Rough figures, taken from calculations and perturbed at random.

With exchange and correlation described by approximate r2SCAN, the lowest obtained energy ΔE_min at 3.74 Å defect spacing and charge 0, measured from the closest-pair configuration for F on N's site next to Li on Ga's site in wurtzite GaN (P63mc) is about 1.2 eV.
At the approximate r2SCAN level, the lowest obtained energy ΔE_min at 4.53 Å defect spacing and charge -2, measured from the closest-pair configuration for a substitutional N impurity at the O site next to a substitutional La impurity at the Hf site in zircon-type HfSiO4 is about -0.12 eV.
What does approximate r2SCAN give for the lowest obtained energy ΔE_min at 4.7 Å defect spacing and charge +2, measured from the closest-pair configuration of a substitutional Ga impurity at the Mg site next to a substitutional F impurity at the O site in MgO? -0.03 eV.
Approximate r2SCAN | a substitutional N impurity at the O site next to a substitutional Ca impurity at the Y site in C-type Y2O3 | lowest obtained energy ΔE_min at 4.19 Å defect spacing and charge -2, measured from the closest-pair configuration | about -0.44 eV
With approximate r2SCAN, the lowest obtained energy ΔE_min at 4.83 Å defect spacing and charge 0, measured from the closest-pair configuration for a substitutional N impurity at the O site next to a substitutional F impurity at the O site in ferroelectric orthorhombic HfO2 is 0.02 eV.
For a substitutional N impurity at the O site next to a substitutional Mg impurity at the Zr site in m-ZrO2, the approximate r2SCAN lowest obtained energy ΔE_min at 4.05 Å defect spacing and charge -3, measured from the closest-pair configuration is about -0.35 eV.
Within approximate r2SCAN, the lowest obtained energy ΔE_min at 4.52 Å defect spacing and charge +1, measured from the closest-pair configuration for a Sn substitutional next to a Bi substitutional in Si comes to about -0.03 eV.
For an O monovacancy next to a substitutional Li impurity at the Mg site in MgO, we find the approximate r2SCAN lowest obtained energy ΔE_min at 3.64 Å defect spacing and charge +1, measured from the closest-pair configuration to be about 0.51 eV.
The short answer is that the approximate r2SCAN lowest obtained energy ΔE_min at 4.47 Å defect spacing and charge -3, measured from the closest-pair configuration for a substitutional Ga impurity at the Zr site next to a substitutional C impurity at the O site in monoclinic ZrO2 is 0.84 eV.
According to approximate r2SCAN, the lowest obtained energy ΔE_min at 4.59 Å defect spacing and charge -1, measured from the closest-pair configuration for a substitutional Si impurity at the Hf site next to a substitutional N impurity at the O site in ferroelectric orthorhombic HfO2 equals about 0.46 eV.
Estimated lowest obtained energy ΔE_min at 3.98 Å defect spacing and charge -1, measured from the closest-pair configuration for a substitutional Ti impurity at the Mo site next to a substitutional Cl impurity at the S site in 2H-MoS2 (#194) (approximate r2SCAN): 0.5 eV.
Approximate r2SCAN lowest obtained energy ΔE_min at 4.98 Å defect spacing and charge +1, measured from the closest-pair configuration for F on O's site next to Sn on Hf's site in monoclinic HfO2 (P21/c): 0.1 eV.
For an O monovacancy next to a substitutional Cl impurity at the O site in sapphire (Al2O3), approximate r2SCAN gives the lowest obtained energy ΔE_min at 3.96 Å defect spacing and charge +3, measured from the closest-pair configuration as 0.40 eV.
Result for a substitutional C impurity at the N site next to a substitutional C impurity at the B site in h-BN, approximate r2SCAN level, lowest obtained energy ΔE_min at 3.33 Å defect spacing and charge 0, measured from the closest-pair configuration: about 2.3 eV.
The lowest obtained energy ΔE_min at 4.92 Å defect spacing and charge 0, measured from the closest-pair configuration obtained with approximate r2SCAN for F on O's site next to N on O's site in ZrSiO4 (I41/amd) is 0.2 eV.
